Surrogate-model predictions

Mo3Ga(110) on a LaH2(110) substrate was studied in surrogate r2SCAN+rVV10, where its work of separation equals 2.56 J/m².
Within surrogate r2SCAN+rVV10, Cmce Ga(001) on Fm-3m Ag(110) is found to have a work of separation of 1.62 J/m².
Within surrogate r2SCAN+rVV10, ScAl3(100) on a CrN(100) substrate (remark: this method failed a lab check: work of separation) is found to have a work of separation of 2.48 J/m².
Within surrogate r2SCAN+rVV10, Pm-3m YPt3(110) on Pm-3m SrTiO3(100) (remark: this method failed a lab check: work of separation) is found to have a work of separation of 1.9 J/m².
tetragonal MoO2(001) on a fcc Co(100) substrate was studied in surrogate r2SCAN+rVV10, where its work of separation equals 2.51 J/m².
Ti(0001) on a SrSn(010) substrate was studied in surrogate r2SCAN+rVV10, where its work of separation equals 1.58 J/m².
Within surrogate r2SCAN+rVV10, ThTe(110) on a TiSb2(110) substrate is found to have a work of separation of 1.54 J/m².
Pt2Ge(10-10) on a TbN(100) substrate was studied in surrogate r2SCAN+rVV10 (remark: this method failed a lab check: work of separation), where its work of separation equals 2.24 J/m².
P6/mmm LaCu2(10-11) on P-6m2 MoP(10-10) was studied in surrogate r2SCAN+rVV10, where its work of separation equals 2.76 J/m².
HfN(100) on a Ti3SiC2(10-12) substrate was studied in surrogate r2SCAN+rVV10, where its work of separation equals 3.12 J/m².
VB2(10-11) on an InS(100) substrate was studied in surrogate r2SCAN+rVV10 (remark: this method failed a lab check: work of separation), where its work of separation equals 0.98 J/m².
Within surrogate r2SCAN+rVV10, TaN(10-10) [P-6m2] on a Si(100) substrate (remark: this method failed a lab check: work of separation) is found to have a work of separation of 1.73 J/m².
MoP(10-10) on an YCuO2(10-10) substrate was studied in surrogate r2SCAN+rVV10 (remark: this method failed a lab check: work of separation), where its work of separation equals 0.93 J/m².
YPd3(100) on an AgInTe2(001) substrate was studied in surrogate r2SCAN+rVV10 (remark: this method failed a lab check: work of separation), where its work of separation equals 2.19 J/m².
Within surrogate r2SCAN+rVV10, Zr2Si(101) on a Mg2Sn(111) substrate (remark: this method failed a lab check: work of separation) is found to have a work of separation of 1.83 J/m².
MgSe(100) on a Lu2WO6(100) substrate was studied in surrogate r2SCAN+rVV10, where its work of separation equals 1.06 J/m².
Cmm2 V2MoO8(010) on P42/nmc ZrO2(100) was studied in surrogate r2SCAN+rVV10, where its work of separation equals 1.4 J/m².
Within surrogate r2SCAN+rVV10, NbRu(101) on a Si3Ge(112) [diamond structure (110)] substrate (remark: this method failed a lab check: work of separation) is found to have a work of separation of 3.89 J/m².
Within surrogate r2SCAN+rVV10, Pt(100) on a Ta4N5(001) substrate is found to have a work of separation of 3.45 J/m².
CoAl(110) on a PdHg(101) substrate was studied in surrogate r2SCAN+rVV10, where its work of separation equals 2.64 J/m².
Within surrogate r2SCAN+rVV10, Cu(100) on a Hf2N2S(0001) substrate (remark: this method failed a lab check: work of separation) is found to have a work of separation of 1.79 J/m².
Within surrogate r2SCAN+rVV10, NiAl(110) on a Pt(100) substrate is found to have a work of separation of 4.69 J/m².
Y4C5(010) on a TiAl3(112) substrate was studied in surrogate r2SCAN+rVV10, where its work of separation equals 2.4 J/m².
Within surrogate r2SCAN+rVV10, cubic CdS(110) on a Na2Te(110) substrate is found to have a work of separation of 0.53 J/m².